Neural-network predictions for real and hypothetical materials.

We ran ML-r²SCAN on CsRuBrF3 (P21) and found that its effective mass of electrons is 31 m_0. When CuMgCaO6 (F-43m) is calculated with ML-r²SCAN, the compression modulus is 127 GPa. When Rb2LiSbF6(111) (Fm-3m) is calculated with ML-r2SCAN+rVV10, the specific surface energy is 0.3 J/m^2. We ran ML-r²SCAN on glassy Co64B19In17 (remark: a learned potential made the glass; the modulus is about 15% above a fully relaxed glass's) and found that its modulus of elasticity is 122 GPa. We ran ML-r2SCAN+rVV10 on CuZn(110) on Mo2N(101) (anti-anatase structure) (remark: this method failed a lab check) and found that its interface separation energy is 2.7 J/m^2. We ran ML-r²SCAN on Sr2Zr2B4S9O3(02-21) (R-3) (from the bulk band edges) and found that its ionization potential (IP) is 6.5 eV. When Fe3Al2Si4 (010)/RuIn3 (100) is calculated with ML-r2SCAN+rVV10 (remark: this method failed a lab check), the work of separation per unit area is 2.6 J/m^2. We ran ML-r2SCAN+rVV10 on Mg2CdS3 (Cc) and found that its directionally averaged lattice thermal conductivity κ_l at 300 K for a monoisotopic composition (Peierls–Boltzmann equation, r2SCAN) is 8 W/(m K). We ran ML-r2SCAN+rVV10 with HSE06 band edges on a Pb (001) coating on quartz-structured SiO2 (0001) and found that its Schottky barrier to the conduction band is 1.8 eV. When CaAgPO4 (Cmcm) is calculated with ML-r²SCAN, the formation energy per atom is -2.4 eV atom⁻¹. When LiNd2SbO6(10-1) (P2_1/c) (from the bulk band edges) is calculated with ML-r²SCAN (remark: 4f levels left out), the ionization potential (IP) is 6.6 eV. We ran ML-HSE on Si4WO11 (C2/m) and found that its predicted band gap is 4.5 eV. When the Mn impurity in Al at T = 650 K is calculated with ML-r²SCAN, the free energy of grain boundary segregation is -0.1 eV. We ran ML-r2SCAN with HSE06's shift on TiO1.56N0.3 glass (remark: a learned potential made the glass; this method failed a lab check) and found that its predicted optical band gap (Tauc) is 3.4 eV. When bilayer LaTe2S is calculated with ML-r2SCAN+rVV10 (remark: this method failed a lab check), the separation energy per unit area is 0.38 J/m^2. When HgMoO4 (mercuric molybdate) (Cmcm) is calculated with ML-r²SCAN (remark: without LO-TO splitting), the top zone-centre optical mode is 934 cm^-1. We ran ML-r2SCAN+rVV10 on the (01-12) surface of Y2ReZr3 (R-3m) and found that its electron work function is 3.2 eV. When neutral V_N in Hf2SbMo19N29 (I-43m) (nitrogen chemical potential at its upper limit) is calculated with ML-r²SCAN, the defect formation enthalpy ΔH_f is 0.3 eV. We ran ML-r²SCAN on Ce3AgGeS7 (P6_3) (at 300 kelvin) and found that its monoisotopic lattice thermal conductivity is 1.8 W/(m K). We ran ML-HSE06+SOC on the GaAs/In0.5625Al0.125Ga0.3125P heterojunction, strained to GaAs (001) (remark: this method failed a lab check) and found that its valence band offset E_v(GaAs) − E_v(In0.5625Al0.125Ga0.3125P) is 0.5 eV. We ran ML-HSE06+SOC on In0.25Ga0.75Sb/CdSe0.0625Te0.9375 on CdTe(110) (remark: this method failed a lab check) and found that its valence band offset E_v(In0.25Ga0.75Sb) − E_v(CdSe0.0625Te0.9375) is 0.8 eV. When Cs3Rb2NaAu6 (R-3m) (temperature: 300) is calculated with ML-r²SCAN, the directionally averaged lattice thermal conductivity κ_l at 300 K for a monoisotopic composition (Peierls–Boltzmann equation, r2SCAN) is 0.30 W/(m K). When neutral V_O in Sr8HfIr4Ta3O24 (P-1) (oxygen chemical potential at its upper limit) is calculated with ML-r²SCAN, the defect formation enthalpy ΔH_f is 4.4 eV. We ran ML-r2SCAN+rVV10 with HSE06 band edges on monolayer antimonene on a ZrSiS electrode (remark: this method failed a lab check) and found that its Schottky barrier to the conduction band is 1.3 eV. We ran ML-r²SCAN on Pd3Zn4 (I4/mmm) and found that its compression modulus is 146 GPa. When Hg2SnSe4 (I-42m) is calculated with ML-r²SCAN, the r2SCAN high-frequency relative permittivity is 9. When Cs5KTi2O7(010) (Pc) is calculated with ML-r2SCAN+rVV10, the specific surface energy is 0.4 J/m^2. We ran ML-PBEsol+SOC on Au3MnTe4 (P-43m) and found that its bulk resistivity at room temperature is 97 μΩ·cm. We ran ML-r²SCAN on AlNbO4 (Pnc2) and found that its hole effective mass m_h* is 2.8 m_0. When Pm-3m KMgF3(100) on Cmcm Ba3Sn2O7(100) is calculated with ML-r2SCAN+rVV10 with HSE06 band edges, the valence band offset E_v(KMgF3) − E_v(Ba3Sn2O7) is -3.4 eV. We ran ML-HSE on Sr2Ni4IrP3 (P-4m2) and found that its predicted band gap is 0.0 eV. We ran ML-r²SCAN on LiAlSi2C3 (P6_3/mmc) and found that its r2SCAN high-frequency relative permittivity is 6.9.